Estimates, from a fitted model

# ML-estimated electronic dielectric constant; ML-estimated Debye temperature Θ_D [K]
Zn0.69Fe0.31S is 5.8 318
Ge$_{2}$B$_{2}$Te$_{4}$Se is 13 199
AgSe (R3m) is 11 148
MgGeAs2 is 10 296
Cs$_{2}$HgGe$_{3}$S$_{8}$ is 4.5 177
aluminium monoselenide (AlSe) is 6.3 243
Cs$_{4}$Be$_{2}$PbBr$_{10}$ is 3.1 118
LaZnO3 is 4.7 400